Ca6FeRh3O12 (R32, No. 155) was studied in ML-r²SCAN and HSE06, where its electronic permittivity equals 4.7.
Within ML-r2SCAN, CaSc2O4 (P1, No. 1) is found to have an electronic permittivity by r2SCAN of 4.1.
Within ML-r2SCAN, Ag3VTe4 (P-43m) is found to have an electronic permittivity by r2SCAN of 8.
Mg4GeSe2S3 (R-3m, No. 166) was studied in ML-r2SCAN, where its electronic permittivity by r2SCAN equals 7.1.